Estimates, from a fitted model

# ML-estimated energy of formation [eV/atom]; ML-estimated θ_D [K]; ML-estimated highest phonon frequency [cm⁻¹]
LiMn: -0.01, 327, 319
NaTlS [P4/nmm, No. 129]: -0.75, 158, 243
Zn2FeP: -0.32, 385, 377
Rb4NiCl6: -1.87, 169, 272
Gd2In5: -0.55, 193, 166
Cu0.9Ca0.1O: -1.00, 383, 610
LuAu5: -0.41, 180, 179
ScSi4: -0.30, 583, 462
Sm3Co6Sn2: -0.39, 271, 246
CePt2: -1.05, 223, 208
KWAuI4Cl6: -0.78, 115, 384
CaCoO2 [R-3m]: -2.26, 457, 597
La3Tl2I9Cl2: -1.63, 117, 166
VNi2Si: -0.45, 328, 308
Pr2Cd: -0.26, 168, 114
Ca2ZrO4: -3.58, 563, 673
NiI3: -0.27, 133, 215
Pt1.41Rh2.59: -0.01, 397, 222
K3Pm4As5O20: -2.54, 369, 904
DyTc2: -0.19, 233, 275
ScI3: -1.40, 134, 248
Br6Cs2ErH: -1.91, 127, 585
Mg2Mn4Nb: -0.07, 411, 355
InPt [P2_13, No. 198]: -0.53, 239, 167
BaMg(SiO3)2: -3.32, 475, 1107
CuMn: -0.02, 359, 228
SrAs2F12: -2.67, 225, 766
In2Co8Te: -0.01, 285, 272
Ba3SeO2: -2.72, 215, 334
Na3TeHO4: -1.59, 313, 1462
Ce6NdAgO11: -3.55, 363, 569
V2S5: -0.83, 326, 548